Calculated results with some random noise added

At the approximate HSE06 level, N on O's site next to N on O's site in β-Ga2O3 (space group C2/m) shows a binding energy (N_{O}^× + N_{O}^× ⇌ (N_{O}-N_{O})^×, > 0 is attractive) of 1.9 eV.
According to approximate HSE06, C on B's site next to O on N's site in h-BN (space group P63/mmc) has a binding energy (neutral pair from neutral constituents, > 0 is attractive) of 0.9 eV.
According to approximate r²SCAN, diffusion of interstitial Cu in ordered zinc-blende SiGe (space group F-43m) (q = +1) (remark: The lowest form's or the saddle's largest moves, in the smaller cell and then in HSE06, add up to over 0.8 Å, so HSE06's value is less sure) has a 3D migration energy barrier Em of 0.35 eV.
According to approximate HSE06, a Si–Zr defect pair (Si_{Y}–Zr_{Y}) in cubic Y2O3 has a binding energy (Si_{Y}′ + Zr_{Y}^× ⇌ (Si_{Y}-Zr_{Y})′, > 0 is attractive) of 0.51 eV.